formula; space group; system; method; remark; result
MnHg2Te3 (010); Imm2; -; ML-r²SCAN+rVV10; -; ionisation energy 5.36 eV
TlTiSnCl6; P-6m2; -; ML-hybrid DFT (HSE06); -; predicted energy gap 2.17 eV
Ni3Y on amorphous Al2O3; -; -; ML-DFT (r2SCAN); "a learned potential made the glass; this method failed a lab check"; Φm,eff 3.71 eV
junction between InAlP (75% In) and HgMgS (18.75% Hg) on a (001) AlAs0.4375P0.5625 substrate; -; -; ML-HSE06 + spin-orbit coupling; this method failed a lab check; conduction-band edge of Hg0.1875Mg0.8125S above that of In0.75Al0.25P -0.27 eV
K2TaSe2; P63/mmc; -; ML-hybrid DFT (HSE06); -; predicted energy gap 0.00 eV
Re3Zn/amorphous HfSiO4 interface; -; -; ML-DFT (r2SCAN); a learned potential made the glass; unrelaxed interfacial separation energy per unit area 0.90 J/m2
Ti(0001)/W5Si3(101) interface; -; -; ML-r²SCAN+rVV10; this method failed a lab check; work of interfacial separation per unit area 4.93 J/m2
Ta; Im-3m; dilute Cu solute; ML-DFT (r2SCAN); -; enthalpy of dissolution of the solute from its elemental form 0.69 eV